Estimated by a model fitted to DFT

According to ML-estimated r2SCAN+rVV10, I4/m Nb5Te4 (110)/F-43m ErNiSb (110) (remark: this method failed a lab check: work of separation) has a work of separation of 1.16 J/m². According to ML-estimated r2SCAN+rVV10, Zr (0001) on a Li2CO3 (001) (zabuyelite structure) substrate (remark: this method failed a lab check: a work of adhesion's change between two substrates) has a work of separation of 0.62 J/m². At the ML-estimated r2SCAN+rVV10 level, C2/c NdB3O6 (10-1)/Pnma LaAsTe (001) shows a work of separation of 0.7 J/m². At the ML-estimated r2SCAN+rVV10 level, P-6m2 WC (10-11)/P63/mmc NbSe2 (0001) shows a work of separation of 1.93 J/m². According to ML-estimated r2SCAN+rVV10, Pm-3n V3Ge(110) on Fm-3m NaCl(100) (remark: this method failed a lab check: work of separation) has a work of separation of 0.84 J/m². According to ML-estimated r2SCAN+rVV10, I4/mmm Ba2ZrS4 (001)/P21/m Zn3Mo2O9 (101) has a work of separation of 0.74 J/m². According to ML-estimated r2SCAN+rVV10, Fm-3m NbN(100) on Fm-3m PmPo(100) has a work of separation of 1.61 J/m². According to ML-estimated r2SCAN+rVV10, Fdd2 Ag2O3 (010)/P21/c SrNb2O6 (101) has a work of separation of 1.73 J/m². According to ML-estimated r2SCAN+rVV10, I-42d AgGaSe2 (101)/Pm-3m PbTiO3 (100) has a work of separation of 0.43 J/m². At the ML-estimated r2SCAN+rVV10 level, Fm-3m Co2MnSi(111) on P-31c Ti3O(0001) shows a work of separation of 4.82 J/m². According to ML-estimated r2SCAN+rVV10, P63/mcm Hf5Ge3 (0001)/Fm-3m Cu (100) has a work of separation of 3.48 J/m². At the ML-estimated r2SCAN+rVV10 level, Fd-3m ZrW2(110) on P63/mmc V2AlC(0001) shows a work of separation of 4.81 J/m². According to ML-estimated r2SCAN+rVV10, F-43m CdSe (110)/F-43m BAs (110) has a work of separation of 0.77 J/m². At the ML-estimated r2SCAN+rVV10 level, Cmce Bi2TeO6 (010)/Cmc21 Bi2GeO5 (100) shows a work of separation of 2.72 J/m². At the ML-estimated r2SCAN+rVV10 level, Pm-3m TmAu (100)/R-3m Sr3P2O8 (01-12) (remark: this method failed a lab check: work of separation) shows a work of separation of 1.2 J/m². At the ML-estimated r2SCAN+rVV10 level, P4/mmm MnPt(001) on Pbca PdS2(001) (remark: this method failed a lab check: work of separation) shows a work of separation of 2.16 J/m². At the ML-estimated r2SCAN+rVV10 level, P21/m MoTe2 (001)/I41/amd LuVO4 (100) (remark: this method failed a lab check: work of separation) shows a work of separation of 0.38 J/m². At the ML-estimated r2SCAN+rVV10 level, Fd-3m LiGa (100)/Fm-3m NaBr (100) (remark: this method failed a lab check: work of separation) shows a work of separation of 0.51 J/m². According to ML-estimated r2SCAN+rVV10, P63/mmc Er (0001)/Pnma BaCeO3 (001) (remark: this method failed a lab check: work of separation) has a work of separation of 2.8 J/m². According to ML-estimated r2SCAN+rVV10, R-3m MoB2 (10-14)/Fm-3m Cu (100) has a work of separation of 3.16 J/m². At the ML-estimated r2SCAN+rVV10 level, P4/mmm NbIr(100) on Pnma LaCrO3(001) (remark: this method failed a lab check: work of separation) shows a work of separation of 3.32 J/m². According to ML-estimated r2SCAN+rVV10, P63/mmc Mg(10-10) on Fd-3m YRh2(111) has a work of separation of 2.55 J/m². At the ML-estimated r2SCAN+rVV10 level, Fm-3m TiN (100)/P4/mmm FePt (100) shows a work of separation of 2.61 J/m². At the ML-estimated r2SCAN+rVV10 level, F-43m CdSe (110)/Fm-3m Rb2TeCl6 (110) shows a work of separation of 0.19 J/m². According to ML-estimated r2SCAN+rVV10, NiAl (110) on a TaB (101) (CrB structure) substrate (remark: this method has passed no lab check, and failed one on pairs that react) has a work of separation of 3.5 J/m². According to ML-estimated r2SCAN+rVV10, F-43m CuBr (110)/Cmc21 Sr2Nb2O7 (010) has a work of separation of 0.53 J/m². According to ML-estimated r2SCAN+rVV10, Pm-3n Cr3Si (111)/P63/mmc Ti2InN (0001) has a work of separation of 5.32 J/m². According to ML-estimated r2SCAN+rVV10, P6/mmm NdGa2 (0001)/C2/m TaSb2 (10-1) has a work of separation of 2.13 J/m². At the ML-estimated r2SCAN+rVV10 level, Pm-3m NiAl (110)/P6/mmm YGa2 (0001) shows a work of separation of 2.69 J/m². At the ML-estimated r2SCAN+rVV10 level, R-3m Sb (0001)/P-3m1 PtSe2 (0001) shows a work of separation of 0.35 J/m². At the ML-estimated r2SCAN+rVV10 level, Pm-3m YB6(110) on Fm-3m VH2(110) shows a work of separation of 3.25 J/m². According to ML-estimated r2SCAN+rVV10, TiN (001) on a LiGaO2 (100) (β-NaFeO2 structure) substrate (remark: this method failed a lab check: a work of adhesion's change between two substrates) has a work of separation of 1.69 J/m².